Estimated by a model fitted to DFT

{"formula": "3C-SiC", "sg": "#216", "case": "pair made of substitutional silver on the silicon site and substitutional vanadium on the carbon site", "xc": "ML-DFT-HSE06", "binding energy of the complex (Ag_Si′′ + vanadium_C^• -> (Ag_Si-vanadium_C)′, energy cost of separating the pair) [eV]": 2.45}
{"formula": "HfO2", "sg": "Pca21", "case": "N_O-Sc_Hf complex", "xc": "ML-predicted HSE06", "reaction energy gain for N_O(+3) + Sc_Hf(-1) → N_O–Sc_Hf(+2) [eV]": 0.98}